In place of calculations or measurements, all entries below give a machine-learned model's estimate of what the named method would yield. Some random noise has been added.

Q: What is the surrogate r2SCAN+rVV10 relaxed separation work for PtCoO2(01-12) (delafossite structure) coated with Pt(111), with F at 0.73 monolayer coverage at the boundary (remark: this method has passed no lab check, and failed one on pairs that react)? A: 2.2 J/m2.
Next is the W(110)-on-WSi2(101) (molybdenum disilicide structure) interface carrying an amount of Mg equivalent to 0.91 ML (remark: not checked against measurements), where surrogate r2SCAN puts the relaxed separation work (lower of the values for leaving the impurity on the film or on the substrate) at 2.32 J/m2.
With surrogate r2SCAN, the interfacial work of separation for CuZn(110) on N-ended tungsten carbide-type TaN(0001) with Cl impurities at 9.4e14 cm⁻² where the two meet (remark: not checked against measurements) is 0.28 J/m².
Surrogate r2SCAN puts the interfacial work of separation (both surfaces relaxed, impurity retained by the one that binds it more strongly) for Cu(111) on Nb-ended aluminium diboride-type NbB2(0001) with 9.3 Cr atoms per square nanometre trapped beneath the film (remark: not checked against measurements) at 2.9 J/m².
In the case of an interface holding Cl at 0.82 monolayer coverage between Pt(001) and rutile-type RuO2(100) (remark: this method has passed no lab check, and failed one on pairs that react), the relaxed work of separation (impurity left on the energetically preferred surface) from surrogate r2SCAN+rVV10 is 0.8 J/m2.
The value we adopt for the surrogate r2SCAN relaxed separation work (lower of the values for leaving the impurity on the film or on the substrate) of Cr(110) on VC(110) (rock salt structure) with 0.58 ML of N trapped beneath the film (remark: not checked against measurements) is 3.39 J/m².
Modelling Cu(001) on HfSiO4(101) (zircon structure) with an amount of Cl equivalent to 0.83 ML between them (remark: not checked against measurements) with surrogate r2SCAN, one finds that the relaxed work of separation (cost per unit area of detaching the film, with the impurity on the more favourable face) is about 0.4 J/m2.
With exchange and correlation described by surrogate r2SCAN, the interfacial work of separation for Cu3Au(111) on IrO2(110) (rutile structure) with S at a dose of 4.2e14 cm^-2 trapped beneath the film (remark: not checked against measurements) is 1.0 J/m².
In the case of TiN(001) on TaN-ended ε-Fe2N-type Ta2N(-12-11) with N at 0.38 monolayer coverage trapped beneath the film (remark: this method has passed no lab check, and failed one on pairs that react), the relaxed work of separation from surrogate r2SCAN+rVV10 is 0.3 J/m².
Modelling Pt(111) on β-gallia-type Ga2O3(100) with 2.8 atoms/nm² of O where the two meet (remark: this method failed a lab check: a work of adhesion's change between two substrates) with surrogate r2SCAN+rVV10, one finds that the work of separation (relaxed separated slabs minus the joined interface, per unit area, with the impurity on its preferred side) is 0.3 J/m2.
Note on Ta(110) deposited over 9.8e14 atoms/cm² of Cl on N-ended ε-Fe2N-type Ta2N(11-21) (remark: not checked against measurements): relaxed work of separation (impurity left on the energetically preferred surface) with surrogate r2SCAN is about 0.1 J/m2.
